Machine-learning estimates, not calculations

ML-r2SCAN+rVV10 gives Bi(01-12) deposited on Cr3Si(110) an ideal work of separation (W_sep) of 3.16 J/m^2.
ML-r2SCAN+rVV10 gives ZnSe(110) deposited on SrTe(100) an ideal work of separation (W_sep) of 0.28 J/m^2.
ML-r2SCAN+rVV10 predicts that Pt(110) deposited on TiGa3(001) has an ideal work of separation (W_sep) of 4.85 J/m^2.
ML-r2SCAN+rVV10 predicts that Fe4N(110) deposited on Ni2Si(100) has an ideal work of separation (W_sep) of 4.82 J/m^2.